None of the values below was calculated or measured; each is a machine-learned estimate of what the named method would yield. Some random noise has been added.

For a single F atom replacing Mo as a nearest neighbour of the F_Mo substitutional defect in single-layer MoTe2, ML-HSE06 gives the complex binding energy (sum of the two neutral formation energies minus that of the neutral pair) as 1.44 eV.
Evaluating the binding energy (positive if they attract) (between neutral defects) for the V_Zn–Hfᵢ center in O1 Zn1 with ML-HSE06 gives about 8.2 eV.
Q: What is the ML-r2SCAN+rVV10 relaxed work of separation (impurity left on the energetically preferred surface) for Nb(110) on HfO2(101) (tetragonal zirconia structure) with an amount of Si equivalent to 0.11 ML trapped beneath the film (remark: this method failed a lab check: a work of adhesion's change between two substrates)? A: 1.8 J/m2.
The ML-HSE06 number for the binding energy (positive if they attract) (between neutral defects) of a complex of B in an interstitial position and Nb in an interstitial position in zinc-blende Si0.5Ge0.5 (#216, alloy in an ordered configuration) is about 1.8 eV.
For an interface between a-Ta0.9Nb0.1O2.5 and Si(001) containing an extra S atom between lattice sites (remark: an idealized interface; a learned potential made the glass), we find the ML-r²SCAN segregation energy per dopant atom to be -1.4 eV.
For reference, the ML-r2SCAN+rVV10 relaxed adhesion energy (work per area to split the interface, minimized over which surface keeps the impurity) for the Ag(001)/Pd2Si(11-21) (Fe2P type) interface after the addition of F at a coverage of 0.90 ML (remark: this method has passed no lab check, and failed one on pairs that react) is 0.8 J/m2.
ML-HSE06 puts the binding energy (positive if they attract) (between neutral defects) for the Zn_i–Pt_i pair in rutile TiO2 at -0.13 eV.
For the fluorine–hafnium complex (F$_{P}$–Hf$_{i}$) in InP, ML-HSE06 gives the binding energy of the complex (energy released on pairing) for neutral pair from neutral constituents as about 1.7 eV.
The value we adopt for the ML-HSE06 binding energy E_b (energy cost of separating the pair) for neutral defects of Sr on In's site next to interstitial Na in bixbyite In2O3 (Ia-3) is about 3.5 eV.
What does ML-r2SCAN+rVV10 give for the impurity-modified work of separation of the interface between Pt(111) and Pt-ended PtCoO2(0001) (delafossite type) containing F at a dose of 2.1e14 cm^-2 (remark: this method has passed no lab check, and failed one on pairs that react)? 3.61 J/m2.
Applied to Ga2O3(100) (β-gallia structure) covered first with 7.6e14 atoms/cm² of Cr and then with Rh(111) (remark: not checked against measurements), ML-r²SCAN gives the relaxed work of separation as 1.7 J/m2.
The predicted E_bind (neutral pair from neutral constituents, positive means attraction) for Nb on Ge's site next to Zn on Ge's site in diamond-cubic Ge (Fd-3m), using ML-HSE06, is about 0.88 eV.
